Surrogate-model predictions

Compound, Functional, Remark, Ideal work of separation [J m-2]
RuAl(110)/corundum-type Al2O3(0001), ML-predicted r2SCAN+rVV10, this method failed a lab check: a work of adhesion's change between two substrates, 1.4